Estimates for ideal, clean interfaces

Formula; Theory; Remark; Work of separation (WoS) [J/m2]
fcc Cu(111)/hexagonal Ru2B3(10-11) stack; surrogate r2SCAN+rVV10; -; 3.69
hexagonal Ru7B3(11-20)/B1 NdTe(100) stack; surrogate r2SCAN+rVV10; -; 2.71
rhombohedral LaCuO2(11-20)/cubic SrS(100) stack; surrogate r2SCAN+rVV10; -; 0.6
Fd-3m YNi2(110) on R3m GeTe(11-20); surrogate r2SCAN+rVV10; this method failed a lab check: work of separation; 2.49